Machine-learning estimates for known or invented materials (not calculations).

1. Hf3Sc7AgP7 in P4_2/mmc: ML-DFT-r2SCAN estimated band-gap energy 0.00 eV